# Neural-network predictions (not simulated directly)

ML-RPBE predicts that a (101)-oriented tetragonal Ir$_3$Ti$_2$Sc surface (P4/mmm) has a N adsorption energy (RPBE) of -1.40 eV.
ML-RPBE gives the (100) surface of Ta4GaSi (P4/nbm) an O adsorption energy (RPBE) of -2.31 eV.